# Output of a DFT surrogate for possibly hypothetical materials (not first-principles results)

orthorhombic ruthenium diarsenide (001)/cubic barium fluoride (110) junction / ML-r2SCAN+rVV10 (remark: this method failed a lab check) / work of separation: 0.5 J/m²
cubic calcium fluoride (111)/cubic diiridium phosphide (111) junction / ML-r2SCAN+rVV10 (remark: this method failed a lab check) / work of separation: 0.6 J/m²
P4/ncc Sr3SiO5(101) on Cmmm BiTi8O7(010) / ML-r2SCAN+rVV10 (remark: this method failed a lab check) / work of separation: 1.6 J/m²
cubic boron nitride (110)/hexagonal indium nitride (112̄0) junction / ML-r2SCAN+rVV10 (remark: this method failed a lab check) / work of separation: 1.1 J/m²
cubic titanium nitride (100)/rhombohedral boron(011̄2) junction / ML-r2SCAN+rVV10 (remark: this method failed a lab check) / work of separation: 2.2 J/m²
rhombohedral RbDyO₂(101̄1)/hexagonal tungsten diselenide (0001) junction / ML-r2SCAN+rVV10 (remark: this method failed a lab check) / work of separation: 0.3 J/m²
cubic sodium(111)/orthorhombic gadolinium scandate (110) junction / ML-r2SCAN+rVV10 (remark: this method failed a lab check) / work of separation: 0.9 J/m²
P6/mmm TaB2(0001) on P63/mmc AgAlO2(10-10) / ML-r2SCAN+rVV10 (remark: this method failed a lab check) / work of separation: 2.9 J/m²
orthorhombic BiCuS₂(001)/trigonal MgAl₂C₂(0001) junction / ML-r2SCAN+rVV10 (remark: this method failed a lab check) / work of separation: 0.8 J/m²
cubic Pd₃Sn(110)/cubic SiGe(110) junction / ML-r2SCAN+rVV10 (remark: this method failed a lab check) / work of separation: 3.3 J/m²
cubic lead telluride (100)/rhombohedral LaCuO₂(011̄2) junction / ML-r2SCAN+rVV10 (remark: this method failed a lab check) / work of separation: 0.6 J/m²
orthorhombic chromium monoboride (010)/orthorhombic dicalcium germanide (100) junction / ML-r2SCAN+rVV10 (remark: this method failed a lab check) / work of separation: 2.0 J/m²